formula & symmetry & case & functional & remark & result \\
\hline
Ba2FeO5Tl & C2/c, monoclinic & - & ML-r2SCAN+U & - & shear modulus of elasticity 35.1 GPa \\
glassy SiO2-ZnO-SnO2 (39 mol% ZnO and 10 mol% SnO2, balance SiO2) & - & - & ML-r2SCAN+rVV10 & a learned potential made the glass & density (d) 3.75 g/cm^3 \\
Cr2MoNPt & P4/mmm, tetragonal & - & ML-PBEsol & - & shear modulus of elasticity 146 GPa \\
Ba2Bi3MoP2S2 & P1, triclinic & - & ML-r2SCAN & - & intraband plasma frequency 2.55 eV \\
CoSb2-type iridium pernitride & - & point defect P_i & an ML model of the study of a defect (r2SCAN, against HSE06's band edges) & further charges may be stable & formation energy of the defect with the Fermi level at mid-gap, under growth conditions that favour it 8.50 eV \\
MgW2O7 & P-1 & neutral O vacancy, O-rich & ML-r2SCAN & - & formation energy E_f 4.42 eV \\
ordered Cd0.25Zn0.75Se & Amm2, orthorhombic & - & ML-r2SCAN+rVV10 & - & B_0 63 GPa \\
La2Pd4InSn3 & P-4m2 & - & ML-r2SCAN & - & shear modulus of elasticity 22.9 GPa \\